CuTcO4 (I-4); ML-HSE; estimated band gap: 2.04 eV
Cs₂Sb₄Te₇ (P2₁/c); ML-HSE; estimated band gap: 0.99 eV
Tl₂MnCl₂F₂ (I4/mmm); ML-HSE; estimated band gap: 4.07 eV
manganese molybdate (MnMoO₄) (I4₁/amd); ML-DD-r2SCANH with spin-orbit coupling; estimated band gap: 4.39 eV